Wherever a method is named below, the value is a machine-learned estimate of what it would give, not a calculation or measurement. Some random noise has been added.

With exchange and correlation described by ML-estimated HSE06, the pairing energy (energy released on pairing) for neutral defects for the (Re(Ge) + Sc(Ge)) complex in zincblende SiGe (F4̄3m, an ordered alloy) is 0.9 eV.
Here the total binding energy (fully separated minus clustered, neutral charge states throughout) for the vacancy-dopant cluster SZnV in diamond cubic Si (Fd3̄m) is given by ML-estimated HSE06 as 4.56 eV.
For the complex formed by substitutional rhenium and substitutional tungsten in diamond-cubic Ge (Fd-3m), ML-estimated HSE06 gives the binding energy (positive if they attract) (between neutral defects) as 1.82 eV.
Applied to a complex of Sr incorporated on the Ge sublattice and vanadium incorporated on the Si sublattice in zinc-blende SiGe (F-43m, No. 216, chemically ordered alloy), ML-estimated HSE06 gives the E_b for neutral pair from neutral constituents (isolated defects minus complex) as 3.0 eV.
The ML-estimated HSE06 data give the binding energy of the complex for neutral defects (energy cost of separating the pair) for F on Si's site next to interstitial W in zinc-blende SiGe (F-43m, an ordered alloy) as 2.0 eV.
As for tungsten at an interstitial site attached to a complex of one vacancy and two P on adjoining lattice sites in diamond-cubic germanium, the incremental binding energy (separate cluster and interstitial minus the combined complex, all neutral) with ML-estimated HSE06 comes out at 3.6 eV.
ML-estimated HSE06 predicts the interstitial binding energy (relative to the existing neutral cluster and a distant neutral interstitial, positive if bound) for the O_i defect attached to the P4V cluster in Ge to be about 1.12 eV.
ML-estimated HSE06 binding energy (positive if they attract) (between neutral defects) for the complex formed by Si-site S and Si-site P (S<sub>Si</sub>–P<sub>Si</sub>) in zinc-blende SiGe (atomically ordered alloy): 0.5 eV.
The ML-estimated HSE06 functional places the interstitial trapping energy for a vacant site bordered by four Se in substitutional positions in α-germanium with interstitial fluorine attached (remark: all defects neutral) at about 1.4 eV.
The ML-estimated HSE06 functional places the binding energy E$_{b}$ (energy cost of separating the pair) for neutral defects for a substitutional Mo atom complexed with a substitutional S atom in diamond cubic Si at 2.43 eV.
Result for a N substitutional next to W at an interstitial site in α-germanium, ML-estimated HSE06 level, binding energy E<sub>b</sub> (neutral pair from neutral constituents, > 0 is attractive): about 2.9 eV.
For S at the Si position complexed with N at the Ge position in zinc blende SiGe (F-43m, ordered alloy structure), the complex binding energy (neutral pair from neutral constituents, positive if bound) expected from ML-estimated HSE06 is 3.0 eV.
In the case of the defect in diamond cubic Si (Fd-3m) made by adding zinc at an interstitial site to a cluster of one As substituted next to a vacancy, the capture energy (drop in energy on adding one neutral interstitial to the neutral cluster) from ML-estimated HSE06 is 5.1 eV.
The ML-estimated HSE06 functional places the association energy for neutral pair from neutral constituents (energy released on pairing) for Mo on Si's site next to interstitial Al in diamond cubic Si (Fd-3m) at 2.3 eV.
Based on ML-estimated HSE06, the Eb (neutral defects, positive means attraction) for a nearest-neighbor Se_Ge–Liᵢ pair in diamond-cubic germanium is estimated at 0.36 eV.
